(011) triclinic MgAl$_{2}$B$_{28}$ surface in P1, from the bulk band edges
functional: ML-DFT-r2SCAN
VBM depth below vacuum: 5.02 eV

(001) orthorhombic Y$_{4}$Cd$_{2}$Hg$_{2}$Te$_{7}$Se$_{3}$ surface in Pcca, from the bulk band edges
functional: ML-r2SCAN+rVV10
VBM depth below vacuum: 5.49 eV

TlInTe2 in I4/mcm, (001) surface, from the bulk band edges
functional: ML-DFT-HSE06
VBM depth below vacuum: 4.71 eV

(0001) rhombohedral KAlO$_{2}$ surface in R$\bar{3}$m, from the bulk band edges
functional: ML-DFT-r2SCAN
VBM depth below vacuum: 2.16 eV

(100) TlPSe2S2 surface in C2, from the bulk band edges
functional: ML-r2SCAN+rVV10
VBM depth below vacuum: 5.87 eV

(11$\bar{2}$0) rhombohedral MgNiInTaO$_{6}$ surface in R3, from the bulk band edges
functional: ML-DFT-r2SCAN
VBM depth below vacuum: 7.23 eV

La2S5 in Immm, (101) surface, from the bulk band edges
functional: ML-DFT-HSE06
VBM depth below vacuum: 5.34 eV

(310) tetragonal LiAgGa$_{2}$S$_{4}$ surface in P4/mbm, from the bulk band edges
functional: ML-DFT-r2SCAN
VBM depth below vacuum: 6.15 eV

(311) cubic CdBa$_{3}$Te$_{4}$ surface in P$\bar{4}$3m, from the bulk band edges
functional: ML-DFT-HSE06
VBM depth below vacuum: 4.87 eV

(110) orthorhombic Bi$_{2}$GeO$_{5}$ surface in Cmc2$_{1}$, from the bulk band edges
functional: ML-DFT-r2SCAN
VBM depth below vacuum: 5.43 eV

(110) monoclinic ZnS$_{3}$ surface in P2$_{1}$/m, from the bulk band edges
functional: ML-DFT-HSE06
VBM depth below vacuum: 5.84 eV

Ca2Fe2TaN5 in P-421m, (102) surface, from the bulk band edges
functional: ML-DFT-HSE06
VBM depth below vacuum: 4.56 eV

CaGa2Sb2O7 in R32, (10-14) surface, from the bulk band edges
functional: ML-DFT-r2SCAN
VBM depth below vacuum: 6.14 eV

(110) tetragonal Rb$_{3}$Sb$_{2}$Br$_{9}$ surface in P4/mmm, from the bulk band edges
functional: ML-DFT-HSE06
VBM depth below vacuum: 5.67 eV

(111) cubic BaTiO$_{3}$ surface in Pm$\bar{3}$m, from the bulk band edges
functional: ML-DFT-HSE06
VBM depth below vacuum: 6.07 eV

(010) monoclinic K$_{2}$MgNb$_{2}$As$_{2}$N$_{8}$ surface in Cm, from the bulk band edges
functional: ML-DFT-r2SCAN
VBM depth below vacuum: 4.56 eV

(001) triclinic KC$_{6}$S$_{3}$NH$_{2}$Br$_{2}$ surface in P$\bar{1}$, from the bulk band edges
functional: ML-r2SCAN+rVV10
VBM depth below vacuum: 5.10 eV

(110) tetragonal HgMnF$_{4}$ surface in I4$_{1}$md, from the bulk band edges
functional: ML-DFT-HSE06
VBM depth below vacuum: 7.43 eV

(010) monoclinic Bi(TeO$_{3}$)I surface in P2$_{1}$/c, from the bulk band edges
functional: ML-r2SCAN+rVV10
VBM depth below vacuum: 6.46 eV

PtGeBr4 in P-1, (100) surface, from the bulk band edges
functional: ML-r2SCAN+rVV10
VBM depth below vacuum: 6.27 eV

(100) monoclinic KSr(NH$_{2}$)$_{3}$ surface in P2$_{1}$/c, from the bulk band edges
functional: ML-DFT-HSE06
VBM depth below vacuum: 4.28 eV

Y6Al2SiS14 in P3, (0001) surface, from the bulk band edges
functional: ML-r2SCAN+rVV10
VBM depth below vacuum: 6.06 eV

(001) triclinic SnZnCr(PO$_{4}$)$_{2}$ surface in P$\bar{1}$, from the bulk band edges
functional: ML-DFT-HSE06
VBM depth below vacuum: 5.53 eV

(530) orthorhombic AsP$_{2}$ surface in Cmc2$_{1}$, from the bulk band edges
functional: ML-DFT-HSE06
VBM depth below vacuum: 5.44 eV

(101) orthorhombic MgScRhO$_{4}$ surface in Imma, from the bulk band edges
functional: ML-DFT-HSE06
VBM depth below vacuum: 3.98 eV

(101) triclinic Ba$_{4}$Sn$_{2}$Te$_{4}$SeO$_{3}$ surface in P$\bar{1}$, from the bulk band edges
functional: ML-r2SCAN+rVV10
VBM depth below vacuum: 4.72 eV

(10$\bar{2}$) triclinic Ba$_{2}$Nb$_{2}$O$_{7}$ surface in P$\bar{1}$, from the bulk band edges
functional: ML-DFT-r2SCAN
VBM depth below vacuum: 6.65 eV

Rb3In2I5 in C2/m, (11-1) surface, from the bulk band edges
functional: ML-r2SCAN+rVV10
VBM depth below vacuum: 4.86 eV

(011) orthorhombic CuCoPtS$_{4}$ surface in Imma, from the bulk band edges
functional: ML-DFT-r2SCAN
VBM depth below vacuum: 5.17 eV

(331) cubic Ba$_{2}$MgWO$_{6}$ surface in Fm$\bar{3}$m, from the bulk band edges
functional: ML-DFT-HSE06
VBM depth below vacuum: 6.15 eV

(11$\bar{1}$) monoclinic CuSb$_{2}$Xe$_{2}$F$_{16}$ surface in P2$_{1}$/c, from the bulk band edges
functional: ML-DFT-HSE06
VBM depth below vacuum: 10.15 eV

(001) monoclinic CaPaBr$_{6}$ surface in C2/m, from the bulk band edges
functional: ML-r2SCAN+rVV10
VBM depth below vacuum: 5.49 eV